monoclinic ThAlSbO6 (space group Pc) by ML-DFT (r2SCAN) → high-frequency dielectric constant ε_∞ (r2SCAN) 4.02
NaNbO3–Ba0.5Pb0.5TiO3 heterointerface grown on NdGaO3(001) by an ML model of a dielectric-dependent hybrid+SOC (remark: this method failed a lab check) → band offset CBM(Ba0.5Pb0.5TiO3) − CBM(NaNbO3) 0.14 eV
cubic AgZn4Sc (space group F-43m), (211) surface plane by ML-DFT (r2SCAN) → surface energy σ 1.27 J m⁻²
weberite-type NbGd3O7 (space group Cmcm), (011) surface plane, from the bulk band edges by ML-hybrid DFT (HSE06) → E_vac − E_VBM 7.01 eV
AlN/Cd0.25Zn0.75O on ZnO(0001) by ML-HSE06+SOC (remark: this method failed a lab check) → band offset CBM(Cd0.25Zn0.75O) − CBM(AlN) -1.58 eV
amorphous Si94P6 oxynitride with 52% N by ML-DFT (r2SCAN) (remark: a learned potential made the glass) → dielectric constant κ (static) 6.28
Mg2Zn4CrAuO8 (space group P-3m1) by ML-DFT (r2SCAN) → bulk modulus B 161 GPa
RbHoSe2(10-14) (R-3m) on a SnO2(101) (P42/mnm) substrate by ML-r2SCAN+rVV10 with HSE06 band edges (remark: 4f levels left out) → band offset VBM(RbHoSe2) − VBM(SnO2) 2.42 eV
PbF2(111) (Fm-3m) on a SrCN2(01-12) (R-3m) substrate by ML-r2SCAN+rVV10 (remark: this method failed a lab check) → work of separation per unit area 0.80 J m⁻²
tetragonal Ni2P (space group I4/mmm), (001) surface plane by ML-DFT (r2SCAN) → surface energy σ 1.23 J m⁻²
crystalline Ni3Ta on amorphous SiO2 by ML-DFT (r2SCAN) (remark: a learned potential made the glass; this method failed a lab check) → effective workfunction Φ_eff 4.30 eV
Ti11IrO24 (space group C2) by ML-r2SCAN+U → m_h* 10.0 m0
cubic HgK2Se (space group Fm-3m) by ML-G0W0 with spin-orbit coupling → estimated electronic band gap 2.72 eV
rhombohedral SnGa2CaO6 (space group R3) by ML-hybrid DFT (HSE06) → estimated electronic band gap 4.24 eV
orthorhombic LaPSe (space group Pnma) by ML-r2SCANh (remark: without LO-TO splitting) → highest optical phonon frequency at Γ 377 cm^-1
MgS0.3125Te0.6875–Cd0.3125Mg0.6875Te heterointerface grown on In0.75Al0.25As0.3125P0.125Sb0.5625(110) by ML-HSE06+SOC (remark: this method failed a lab check) → band offset VBM(MgS0.3125Te0.6875) − VBM(Cd0.3125Mg0.6875Te) -0.51 eV